Estimates for ideal, clean interfaces

Formula & Method & Remark & Work of separation [J/m²] \\
\hline
hexagonal beryllium(10-11) grown on B2 TmTl(111) & ML-estimated r2SCAN+rVV10 & - & 2.2 \\
Fm-3m HgF2(111) on Fm-3m HoN(100) & ML-estimated r2SCAN+rVV10 & - & 2.02 \\
orthorhombic dimolybdenum carbide (101) grown on antifluorite dirhodium phosphide (111) & ML-estimated r2SCAN+rVV10 & - & 3.7 \\
hexagonal scandium diboride (11-20) grown on tetragonal Ti5Se4(110) & ML-estimated r2SCAN+rVV10 & - & 1.77 \\
hexagonal titanium monoselenide (10-10) grown on trigonal Co2AlSi2(11-20) & ML-estimated r2SCAN+rVV10 & - & 1.71 \\
3C-Ag(100) grown on hexagonal Zr3Al3C5(0001) & ML-estimated r2SCAN+rVV10 & - & 2.39 \\
Pm-3m Sr3SnO(100) on Pm-3m ScAl3(100) & ML-estimated r2SCAN+rVV10 & - & 1.4 \\
I4/mmm NbPd3(001) on P6/mmm ZrB2(0001) & ML-estimated r2SCAN+rVV10 & - & 5.42 \\
cubic MgPd(100) grown on orthorhombic Zr2Se(010) & ML-estimated r2SCAN+rVV10 & - & 3.03 \\
Ni(111) on Sr2TiO4(001) (K2NiF4 structure) & ML-estimated r2SCAN+rVV10 & this method failed a lab check: a work of adhesion's change between two substrates & 1.17 \\
cubic yttrium dihydride (111) grown on cubic BaMoO3(111) & ML-estimated r2SCAN+rVV10 & - & 1.62 \\
tetragonal niobium arsenide (001) grown on cubic PtAl(111) & ML-estimated r2SCAN+rVV10 & - & 4.19 \\
tetragonal PdHg(111) grown on tetragonal CoGa3(001) & ML-estimated r2SCAN+rVV10 & - & 2.82 \\
face-centered cubic lead(111) grown on trigonal SrZn2P2(0001) & ML-estimated r2SCAN+rVV10 & this method failed a lab check: work of separation & 0.75 \\
lithium niobate (11−20) with a gold(001) overlayer & ML-estimated r2SCAN+rVV10 & this method failed a lab check: a work of adhesion's change between two substrates & 0.67 \\
cubic tantalum carbide (100) grown on orthorhombic molybdenum digermanide (001) & ML-estimated r2SCAN+rVV10 & - & 2.67 \\
hexagonal LaGa2(10-11) grown on cubic cesium lead bromide (110) & ML-estimated r2SCAN+rVV10 & this method failed a lab check: work of separation & 0.69 \\
hexagonal cadmium(0001) grown on cubic HfW2(111) & ML-estimated r2SCAN+rVV10 & - & 3.25 \\
rhombohedral antimony telluride (0001) grown on cubic zirconia(111) & ML-estimated r2SCAN+rVV10 & - & 0.31 \\
hexagonal niobium nitride (10-11) grown on body-centered cubic potassium(100) & ML-estimated r2SCAN+rVV10 & - & 0.75 \\
I4/mmm WSi2(110) on P4/mmm CuAu(110) & ML-estimated r2SCAN+rVV10 & - & 3.06 \\
rhombohedral zirconium dichloride (0001) grown on trigonal praseodymium(III) oxide (0001) & ML-estimated r2SCAN+rVV10 & - & 0.26 \\
trigonal lanthanum oxide (01-11) grown on orthorhombic dicalcium germanide (001) & ML-estimated r2SCAN+rVV10 & - & 0.86 \\
L12 ScRh3(110) grown on tetragonal zinc diphosphide (001) & ML-estimated r2SCAN+rVV10 & this method failed a lab check: work of separation & 2.91 \\
Pnma NiSi(001) on F-43m BN(100) & ML-estimated r2SCAN+rVV10 & this method failed a lab check: work of separation & 2.96 \\
Ccce AuSn4(001) on Im-3m Nb(110) & ML-estimated r2SCAN+rVV10 & - & 2.77 \\
Re(0001) on TaC(110) (rock salt structure) & ML-estimated r2SCAN+rVV10 & this method has passed no lab check, and failed one on pairs that react & 5.58 \\
orthorhombic magnesium tetraboride (100) grown on trigonal selenium(10-10) & ML-estimated r2SCAN+rVV10 & - & 0.95 \\
tetragonal iron platinum (001) grown on hexagonal YGa2(0001) & ML-estimated r2SCAN+rVV10 & - & 3.63 \\
W-terminated ditungsten boride (001) with a barium(110) overlayer & ML-estimated r2SCAN+rVV10 & this method has passed no lab check, and failed one on pairs that react & 2.1 \\
face-centered cubic platinum(110) grown on orthorhombic perovskite potassium niobate (100) & ML-estimated r2SCAN+rVV10 & this method failed a lab check: work of separation & 0.66 \\
P63mc ZnS(10-10) [4H polytype] on R-3m UO2F2(0001) & ML-estimated r2SCAN+rVV10 & - & 0.18 \\